# A fitted model's guesses for materials that may not exist

1. La2CuGaSe5 in Cmc21, interstitial Ag, in the growth that favours it most: ML-r²SCAN+rVV10 with HSE06 band edges (remark: further charges may be stable) formation energy with Fermi level in mid gap 0.91 eV
2. Ca$_3$Sc$_2$As$_4$ in C2/c, no. 15, Hf$_\text{Sc}$, in the growth limit that most favours this defect: ML-r²SCAN with HSE06 band edges (remark: further charges may be stable) formation energy with Fermi level in mid gap 0.43 eV
3. Mg$_2$Ge in Fm$\bar{3}$m, no. 225, Ge$_\text{i}$, in the growth limit that most favours this defect: ML-r²SCAN with HSE06 band edges (remark: further charges may be stable) formation energy with Fermi level in mid gap 2.21 eV
4. Ge$_2$SeS$_3$ in Cm, no. 8, B$_\text{Ge}$, in the growth limit that most favours this defect: ML-r²SCAN+rVV10 with HSE06 band edges (remark: further charges may be stable) formation energy with Fermi level in mid gap 0.89 eV
5. SrPb$_2$NdGaTi$_3$O$_{12}$ in P1, no. 1, Fe$_\text{Ti}$: an ML model of the study of a defect (r²SCAN, against HSE06's band edges, with one trapped carrier's self-interaction removed) (remark: further charges may be stable) defect's formation energy in mid-gap, under the growth that favours it 0.04 eV
6. Ga$_2$Se$_3$ in C2/m, no. 12, Se$_\text{Ga}$, in the growth limit that most favours this defect: ML-r²SCAN+rVV10 with HSE06 band edges (remark: further charges may be stable) formation energy with Fermi level in mid gap 1.04 eV
7. Na$_2$LiRhH$_4$ in Cmcm, no. 63, V$_\text{Rh}$, in the growth limit that most favours this defect: ML-r²SCAN with HSE06 band edges (remark: further charges may be stable) formation energy with Fermi level in mid gap 1.42 eV
8. LaScO$_3$ in Pnma, no. 62, C$_\text{O}$, in the growth limit that most favours this defect: ML-r²SCAN with HSE06 band edges (remark: further charges may be stable) formation energy with Fermi level in mid gap 3.40 eV
9. BaSe in P6$_3$mc, no. 186, Se$_\text{Ba}$, in the growth limit that most favours this defect: ML-r²SCAN with HSE06 band edges (remark: further charges may be stable) formation energy with Fermi level in mid gap 1.68 eV
10. Ba$_3$Sn$_2$Te$_6$ in R$\bar{3}$c, no. 167, Mg$_\text{i}$: an ML model of the study of a defect (r²SCAN, against HSE06's band edges) (remark: further charges may be stable) defect's formation energy in mid-gap, under the growth that favours it 1.02 eV
11. AgGa$_3$As$_2$Se$_2$ in P$\bar{4}$m2, no. 115, Sr$_\text{Ag}$, in the growth limit that most favours this defect: ML-r²SCAN with HSE06 band edges (remark: further charges may be stable) formation energy with Fermi level in mid gap 1.48 eV
12. Mg$_5$I$_2$O$_{12}$ in R$\bar{3}$, no. 148, Se$_\text{I}$, in the growth limit that most favours this defect: ML-r²SCAN with HSE06 band edges (remark: further charges may be stable) formation energy with Fermi level in mid gap 1.44 eV
13. Sc$_2$S$_3$ in P$\bar{1}$, no. 2, Al$_\text{Sc}$, in the growth limit that most favours this defect: ML-r²SCAN with HSE06 band edges (remark: further charges may be stable) formation energy with Fermi level in mid gap 0.44 eV
14. Tb₃CuSiSe₇ in P6₃, dysprosium replacing copper, growth conditions most conducive to defect formation: ML-r²SCAN with HSE06 band edges (remark: further charges may be stable) formation energy with Fermi level in mid gap 2.08 eV
15. ScAl3C3 in P63/mmc, Sr on Sc's site, in the growth that favours it most: ML-r²SCAN with HSE06 band edges (remark: further charges may be stable) formation energy with Fermi level in mid gap 1.78 eV
16. Ba$_2$NdSbO$_6$ in Fm$\bar{3}$m, no. 225, V$_\text{Sb}$, in the growth limit that most favours this defect: ML-r²SCAN with HSE06 band edges (remark: further charges may be stable) formation energy with Fermi level in mid gap 4.11 eV
17. Sc$_4$Hf$_3$O$_{12}$ in P$\bar{1}$, no. 2, V$_\text{Sc}$, in the growth limit that most favours this defect: ML-r²SCAN with HSE06 band edges (remark: further charges may be stable) formation energy with Fermi level in mid gap 0.68 eV
18. CaC$_2$ in I4/mmm, no. 139, Au$_\text{i}$, in the growth limit that most favours this defect: ML-r²SCAN with HSE06 band edges (remark: further charges may be stable) formation energy with Fermi level in mid gap 2.31 eV
19. CdIn$_4$As$_4$S in R3m, no. 160, Te$_\text{As}$, in the growth limit that most favours this defect: ML-r²SCAN+rVV10 with HSE06 band edges (remark: further charges may be stable) formation energy with Fermi level in mid gap -0.17 eV
20. Cu$_2$SrSnTe$_4$ in I$\bar{4}$2m, no. 121, Sr$_\text{Sn}$, in the growth limit that most favours this defect: ML-r²SCAN+rVV10 with HSE06 band edges (remark: further charges may be stable) formation energy with Fermi level in mid gap 2.15 eV
21. Heusler alloy Ru$_2$TiGe, Pd$_\text{i}$, in the growth limit that most favours this defect: ML-r²SCAN with HSE06 band edges (remark: further charges may be stable) formation energy with Fermi level in mid gap 4.09 eV
22. ZnCa3Se4 in Pmn21, Ca on Zn's site, in the growth that favours it most: ML-r²SCAN+rVV10 with HSE06 band edges (remark: further charges may be stable) formation energy with Fermi level in mid gap 0.61 eV
23. Zn$_3$O(SO$_4$)$_2$ in P2$_1$/m, no. 11, V$_\text{Zn}$, in the growth limit that most favours this defect: ML-r²SCAN with HSE06 band edges (remark: further charges may be stable) formation energy with Fermi level in mid gap 1.32 eV
24. Cd$_4$Te$_3$Se in P$\bar{4}$3m, no. 215, F$_\text{Te}$, in the growth limit that most favours this defect: ML-r²SCAN+rVV10 with HSE06 band edges (remark: further charges may be stable) formation energy with Fermi level in mid gap 1.13 eV